| Formula | Symmetry | System | Method | Result |
|---|---|---|---|---|
| Au2Sn3 | P6_3/mmc | (10-10) surface plane | ML-RPBE | adsorption energy of H by RPBE 0.31 eV |
| Fe5Zn2Ga | I4/mmm | (301) surface plane | ML-r2SCAN | adsorption energy of OH by r2SCAN -0.94 eV |
| BaSrAu | P3m1 | (01-11) surface plane | ML-RPBE | adsorption energy of H by RPBE -0.33 eV |
| YHf5C6 | C2/m | (10-1) surface plane | an ML model of the study of adsorption in HSE06+D4 (starting from r2SCAN's structures) | adsorption energy of Cl by HSE06+D4 -1.34 eV |
| Zr3Sn | Pm-3n | (100) surface | an ML model of the study of adsorption in HSE06+D4 (starting from r2SCAN's structures) | adsorption energy of NH3 by HSE06+D4 -1.32 eV |
| In2IrPt | P4/mmm | (001) surface | ML-RPBE | adsorption energy of CO by RPBE -0.39 eV |
| Ta9Te8 | P1 | (100) surface | ML-r2SCAN | adsorption energy of H by r2SCAN -0.49 eV |
| Ca4AlSi3 | Pmm2 | (102) surface | ML-RPBE | adsorption energy of H by RPBE -0.58 eV |
| Au5Sb3 | P4/mmm | (103) surface plane | ML-BEEF-vdW, on RPBE's structures | adsorption energy of N by BEEF-vdW 1.58 eV |
| HfNbCS | P-6m2 | (11-26) surface plane | an ML model of the study of adsorption in HSE06+D4 (starting from r2SCAN's structures) | adsorption energy of CO by HSE06+D4 -2.09 eV |
| Ca2HfP6PdAu8 | P4/mmm | (102) surface plane | ML-RPBE | adsorption energy of Cl by RPBE -1.27 eV |
| Bi2O3 | R3 | (21-31) surface | ML-RPBE | adsorption energy of O by RPBE 2.50 eV |